Surrogate-model predictions

{"compound": "cubic yttrium oxide", "system": "Sc substituting for Y paired with Na substituting for Y", "method": "estimated HSE06 hybrid DFT", "remark": "shallow levels aren't counted", "transition level ε(+1/0) measured from the VBM [eV]": 0.69}
{"compound": "ZrSiO4", "space_group": "I41/amd", "system": "Ga on Zr's site next to Li on Si's site", "method": "estimated HSE06 hybrid DFT", "association energy (Ga_{Zr}^-1 + Li_{Si}^-2 → (Ga_{Zr}-Li_{Si})^-3, energy released on pairing) [eV]": 0.02}
{"compound": "diamond-cubic silicon", "space_group": "Fd-3m, No. 227", "system": "vacancy-assisted diffusion of substitutional Ba on Si sites, doubly positive", "method": "ML-predicted r2SCAN meta-GGA", "migration barrier [eV]": 2.36}
{"compound": "monoclinic hafnium oxide", "space_group": "P2_1/c, No. 14", "system": "Mn interstitial paired with Ba substituting for Hf", "method": "ML-HSE06 hybrid DFT", "remark": "shallow levels aren't counted", "transition level ε(+2/+1) measured from the VBM [eV]": 1.81}
{"compound": "zincblende Si0.5Ge0.5", "system": "Cu interstitial paired with B substituting for Ge, alloy with ordered site occupancy", "method": "estimated HSE06 hybrid DFT", "association energy (E_F = E_v + E_g/2, energy released on pairing) [eV]": 0.5}
{"compound": "tetragonal strontium titanate", "space_group": "I4/mcm, No. 140", "system": "vacancy on the O sublattice paired with C substituting for Sr", "method": "surrogate HSE06 hybrid DFT", "association energy (C_{Sr}^0 + V_{O}^+2 → (C_{Sr}-V_{O})^+2, energy released on pairing) [eV]": 0.52}
{"compound": "wurtzite AlN", "space_group": "P63mc", "system": "Cl on N's site next to Ti on Al's site", "method": "ML-HSE06 hybrid DFT", "remark": "shallow levels aren't counted", "transition level ε(+1/0) measured from the VBM [eV]": 5.1}
{"compound": "zincblende gallium phosphide", "space_group": "F-43m, No. 216", "system": "interstitial La diffusion, triply positive", "method": "estimated HSE06 hybrid DFT", "migration barrier [eV]": 1.58}
{"compound": "hexagonal lanthanum oxide", "space_group": "P-3m1, No. 164", "system": "vacancy-assisted diffusion of substitutional C on O sites, doubly negative", "method": "ML-predicted HSE06 hybrid DFT", "migration barrier [eV]": 2.51}
{"compound": "anatase titanium dioxide", "space_group": "I4_1/amd, No. 141", "system": "vacancy-assisted diffusion of substitutional Zn on Ti sites, net charge -6", "method": "estimated r2SCAN meta-GGA", "migration barrier [eV]": 2.07}
{"compound": "β-gallium oxide", "space_group": "C2/m, No. 12", "system": "interstitial Fe diffusion, net charge 0", "method": "estimated r2SCAN meta-GGA", "migration barrier [eV]": 0.19}
{"compound": "HfSiO4", "space_group": "I41/amd", "system": "La on Hf's site next to Sc on Si's site", "method": "ML-HSE06 hybrid DFT", "remark": "shallow levels aren't counted", "transition level ε(+2/+1) measured from the VBM [eV]": 0.04}
{"compound": "wurtzite GaN", "space_group": "P63mc", "system": "La on Ga's site next to interstitial H", "method": "ML-predicted HSE06 hybrid DFT", "remark": "shallow levels aren't counted", "transition level ε(+1/-1) measured from the VBM [eV]": 2.93}
{"compound": "3C-silicon carbide", "space_group": "F-43m, No. 216", "system": "Cr interstitial paired with Ag substituting for C", "method": "ML-HSE06 hybrid DFT", "association energy (neutral defects, energy released on pairing) [eV]": 3.78}
{"compound": "α-tin monoxide", "system": "Zr substituting for Sn paired with In substituting for Sn", "method": "ML-HSE06 hybrid DFT", "association energy (In_{Sn}^-1 + Zr_{Sn}^0 → (In_{Sn}-Zr_{Sn})^-1, energy released on pairing) [eV]": 0.02}
{"compound": "wurtzite zinc oxide", "space_group": "P6_3mc, No. 186", "system": "interstitial Zr diffusion, doubly positive", "method": "estimated r2SCAN meta-GGA", "migration barrier [eV]": 1.25}